ML-r²SCAN+rVV10 gives carbon(100) (Fd3̄m) grown on CuBSe₂(103) (I4̄2d) (remark: this method failed a lab check) a work of separation (WoS) of 2.3 J/m2.